## amorphous Si83Sc17 oxide
ML-r2SCAN results
remark: a learned potential made the glass
formation energy: -3.02 eV/atom

## SrxPb1−xZrO3 (x = 0.5)/BaxPb1−xTiO3 (x = 0.5) interface, strained to KTaO3 (001)
an ML model of a dielectric-dependent hybrid + SOC results
remark: this method failed a lab check
band offset VBM(Sr0.5Pb0.5ZrO3) − VBM(Ba0.5Pb0.5TiO3): 0.13 eV